Values estimated by a neural network for materials that may not exist (not simulated directly).

Lu2In2Se [R-3m] | ML-r²SCAN | −ε1/ε2 at 633 nm: 0.3
AlCr2Cu2Ge [F-43m] | ML-r²SCAN | −ε1/ε2 at 633 nm: 0.0
Ba6Mg5GeO10 [P4/mmm] | ML-r²SCAN | −ε1/ε2 at 633 nm: 0.0
Ca4AlS3 [Cmmm] | ML-r²SCAN | −ε1/ε2 at 633 nm: 0.0
Ba5Sc2Ni2Ir [P4/mmm] | ML-r²SCAN | −ε1/ε2 at 633 nm: 0.1
TiSc2Si2 [P4/mbm] | ML-r²SCAN | −ε1/ε2 at 633 nm: 0.0
ZrIn3 [Pm-3m] | ML-r²SCAN | −ε1/ε2 at 633 nm: 0.2
BaCu3Sb3Pt5 [P3m1] | ML-r²SCAN | −ε1/ε2 at 633 nm: 0.2
MgZr3In2Ni3Pt [I-42m] | ML-r²SCAN | −ε1/ε2 at 633 nm: 0.0
Sc3AsTe2 [Immm] | ML-r2SCAN+rVV10 | −ε1/ε2 at 633 nm: 0.0
SrBi2Rh9 [R-3m] | ML-r²SCAN | −ε1/ε2 at 633 nm: 0.4
Sr4InMg3 [Pmmm] | ML-r²SCAN | −ε1/ε2 at 633 nm: 0.4
CaLa5Na6 [Immm] | ML-r²SCAN | −ε1/ε2 at 633 nm: 0.9
Ru8In2W [C2/m] | ML-r²SCAN | −ε1/ε2 at 633 nm: 0.1
Y2Au2Sn3 [Cmcm] | ML-r²SCAN | −ε1/ε2 at 633 nm: 0.1
Co2ScAl9 [P4/mmm] | ML-r²SCAN | −ε1/ε2 at 633 nm: 0.0
Y2Ni6HB [R-3m] | ML-r²SCAN | −ε1/ε2 at 633 nm: 0.2
SrCa8Ru2 [C2/m] | ML-r²SCAN | −ε1/ε2 at 633 nm: 0.5
CaYRh2In4 [Amm2] | ML-r²SCAN | −ε1/ε2 at 633 nm: 0.1
RhIrAg [P4/nmm] | ML-r²SCAN | −ε1/ε2 at 633 nm: 0.8
YAgScGa [Pmmm] | ML-r²SCAN | −ε1/ε2 at 633 nm: 0.1
Ga5Co2Ge4 [P-1] | ML-r²SCAN | −ε1/ε2 at 633 nm: 0.0
Sc3ZrN4 [Cmmm] | ML-r²SCAN | −ε1/ε2 at 633 nm: 0.0
Ti5CoSn3 [P63/mcm] | ML-r²SCAN | −ε1/ε2 at 633 nm: 0.0